Sr2Cu2CdO2Se2 (P2/c, no. 13); ML-HSE06; electronic permittivity 5.5
K3V2S9 (P63/mmc, no. 194); ML-r2SCAN+U+rVV10 and HSE06; electronic permittivity 5.0
Cu[K(OH)4]Cl (P4/n); ML-HSE06; electronic permittivity 2.6
potassium niobate (R3m, no. 160); ML-r2SCAN; electronic permittivity 4.8
CsBa2Sr2Ca2H5Se4 (I4/mmm, no. 139); ML-r2SCAN; electronic permittivity by r2SCAN 4.3
Sr3Li9Nb2Tl3O15 (Cmce, no. 64); ML-r2SCAN; electronic permittivity by r2SCAN 4.3
Na6MgScAl3SnO12 (C2, no. 5); ML-r2SCAN; electronic permittivity 3.1
Ca3GdMgRuO8 (P-1, no. 2); ML-HSE06; electronic permittivity 4.4
MgB4O7 (Pmn21); ML-r2SCAN0; electronic permittivity 2.7
Cs2Pb2Ge2O7 (P-3); ML-HSE06; electronic permittivity 3.3
K2GeTeO6 (R3, no. 146); ML-r2SCAN; electronic permittivity by r2SCAN 3.0
arsenic trioxide (P21/c, no. 14); ML-HSE06; electronic permittivity 3.6
BaNiInO4 (Cc, no. 9); ML-r2SCAN+U; electronic permittivity 5.6
BiBa2InSe6 (R3, no. 146); ML-r2SCAN; electronic permittivity 10
Ag2PdF6 (P-31m, no. 162); ML-HSE06; electronic permittivity 4.0
YIn2N3 (Cmc21, no. 36); ML-r2SCAN; electronic permittivity by r2SCAN 6.7
CaReAg3As3O12 (P21, no. 4); ML-r2SCAN; electronic permittivity by r2SCAN 4.1
Zr3GeO8 (Pmmm, no. 47); ML-r2SCAN; electronic permittivity by r2SCAN 4.9
La2SF4 (P-1, no. 2); ML-HSE06; electronic permittivity 3.5
MgGa2Te3Se (P1); ML-HSE06; electronic permittivity 7.0
NaSn2As3 (Cmc21, no. 36); ML-r2SCAN; electronic permittivity by r2SCAN 11
Cs2GeP2 (Ibam); ML-r2SCAN and r2SCAN+rVV10; electronic permittivity 5.3
Sr3GeBr2 (P2, no. 3); ML-r2SCAN and r2SCAN+rVV10; electronic permittivity 7.5
Gd3NpOsBr6O5 (Immm); ML-HSE06; electronic permittivity 4.3
Hg2TeO5 (Pna21, no. 33); ML-r2SCAN; electronic permittivity 5.0
LaAg2BiO2S2 (P4mm, no. 99); ML-r2SCAN; electronic permittivity 7.9
La4Sc3GaO12 (P-1, no. 2); ML-r2SCAN; electronic permittivity 4.6
indium(III) chloride (Cmcm, no. 63); ML-r2SCAN; electronic permittivity by r2SCAN 3.3
LaHgGaTiO6 (Pc, no. 7); ML-r2SCANh; electronic permittivity 5.3
KLa4Zn2Co3O14 (R-3, no. 148); ML-HSE06; electronic permittivity 6.9
ThBe3CdAsN3 (R-3m); ML-r2SCAN; electronic permittivity 8
GaGeAs2 (Cm, no. 8); ML-r2SCAN; electronic permittivity by r2SCAN 12